Estimated by a model fitted to DFT

compound & theory & remark & ideal work of separation [J/m²] \\
\hline
hexagonal PdTe (10-10)/orthorhombic SrSn (010) & surrogate r2SCAN+rVV10 & - & 1.07 \\
cubic PtAl (110)/tetragonal Nb5Se4 (110) & surrogate r2SCAN+rVV10 & - & 1.6 \\
Pnma Sr3GeO(100) on Pnma GeS(001) & surrogate r2SCAN+rVV10 & - & 1.4 \\
Im-3m Cr(110) on P4mm BaTiO3(100) & surrogate r2SCAN+rVV10 & this method failed a lab check: work of separation & 2.45 \\
hexagonal Y5Si3 (0001)/cubic CoAl (110) & surrogate r2SCAN+rVV10 & - & 2.64 \\
R-3 BaSnF6(01-12) on Fm-3m TbN(100) & surrogate r2SCAN+rVV10 & - & 1.13 \\
cubic BAs (110)/orthorhombic BiInO3 (100) & surrogate r2SCAN+rVV10 & - & 1.73 \\
cubic V (110)/hexagonal ZrNi3 (10-10) & surrogate r2SCAN+rVV10 & - & 5.04 \\
cubic Ni3Si (110)/hexagonal Dy (10-10) & surrogate r2SCAN+rVV10 & - & 3.94 \\
cubic Cu (110)/tetragonal CaMoO4 (101) & surrogate r2SCAN+rVV10 & this method failed a lab check: work of separation & 0.9 \\
tetragonal InBi (001)/cubic BAs (100) & surrogate r2SCAN+rVV10 & this method failed a lab check: work of separation & 0.88 \\
tetragonal MoO2 (001)/tetragonal NiSi3P4 (102) & surrogate r2SCAN+rVV10 & this method failed a lab check: work of separation & 1.32 \\
cubic Tl2PtCl6 (110)/orthorhombic Sr3SiO (001) & surrogate r2SCAN+rVV10 & - & 1.62 \\
Cd(0001) on Ta-ended TaN(0001) (ε-TaN structure) & surrogate r2SCAN+rVV10 & this method has passed no lab check, and failed one on pairs that react & 3.39 \\
cubic Co2MnGa (110)/cubic Pd3Sn (111) & surrogate r2SCAN+rVV10 & - & 3.42 \\
I4/mcm Ta5Si3(110) on P42/mnm RuIn3(101) & surrogate r2SCAN+rVV10 & this method failed a lab check: work of separation & 3.49 \\